Surrogate-model predictions

ML-HSE06 run on β-Si3N4 (P63/m), single Li atom replacing Si adjacent to Ge substituting for Si (remark: shallow levels aren't counted) finished: energy of the -1/-2 transition above the valence band top = 2 eV
ML-estimated HSE06 run on periclase (MgO), Zr on Mg's site next to a vacancy of Mg (remark: shallow levels aren't counted) finished: 0/-1 thermodynamic level (from VBM) = 5.58 eV
ML-estimated HSE06 run on monoclinic ZrO2, Mo on Zr's site next to Nb on Zr's site finished: binding energy (positive if they attract) (Mo_Zr(+1) + Nb_Zr(+1) → Mo_Zr–Nb_Zr(+2)) = -0.1 eV
ML-HSE06 run on bixbyite In2O3, C on In's site next to S on O's site (remark: shallow levels aren't counted) finished: +7/+5 charge-state transition energy above the VBM = 0.35 eV
ML-estimated HSE06 run on Hf0.5Zr0.5O2 in hafnia's polar orthorhombic form, with Hf and Zr in alternate (001) planes, Ag on the Zr site paired with W substituting for Hf finished: binding energy (positive if they attract) (Ag_Zr(-2) + W_Hf(+2) → Ag_Zr–W_Hf(0)) = 1.01 eV
ML-HSE06 run on monoclinic HfO2 (P21/c), N_i defect adjacent to In at a site normally held by Hf finished: Fermi-level-dependent binding energy at the conduction band's bottom = -0.42 eV
ML-predicted HSE06 run on bulk 2H-MoS2, V_Mo vacancy beside substitutional aluminum on the molybdenum sublattice (remark: shallow levels aren't counted) finished: 0/-1 ionization level above the VBM = 0.01 eV
ML-HSE06 run on fluorite CaF2, interstitial N atom immediately neighbouring Nb on the Ca sublattice (remark: shallow levels aren't counted) finished: +4/+2 level, VBM-referenced = 2.09 eV